Estimates, from a fitted model

Columns: ML-estimated thermal conductivity [W/(m K)]; ML-estimated bulk modulus [GPa]; ML-estimated Debye temperature θ_D [K]; ML-estimated volume per atom [Å³/atom]; ML-estimated modulus of elasticity [GPa]
Ga1.8Ag0.2Se2.65 = 1.6, 41.8, 229, 25, 55
HFe(WO4)2 = 2.8, 85, 347, 12.5, 100
Al0.9Ga1.1O3 = 12, 218, 716, 9.5, 310
Cs2Sr3Ge5O14 = 1.8, 60, 345, 16.7, 80
TlInGeTe4 = 0.47, 19.6, 141, 34, 28
Ag2In2Te5 = 0.67, 30.8, 150, 31, 35
chromium diarsenide = 6.4, 121, 431, 16.1, 200
MgCuGe = 60, 85, 364, 16.5, 110
Ba2InSbS5 = 0.8, 43.4, 227, 27, 53
Fe2Co2WO9 = 4.1, 189, 482, 10.4, 200
cubic SrNbO2P (Pm-3m) = 4.5, 113, 399, 15.8, 170
ZnAl1.97Fe0.03O4 = 11, 208, 745, 9.5, 280
monoclinic Yb2Y2Lu2Ge6O21 (C2/m) = 4.0, 143, 430, 13.2, 160
In2SnTe4 = 0.65, 25.8, 166, 33, 38
Rb4Ba3Ag6Ge5S18 = 0.42, 34.0, 214, 25, 42
Cd0.43Mn0.57Te = 1.8, 36.7, 163, 31, 36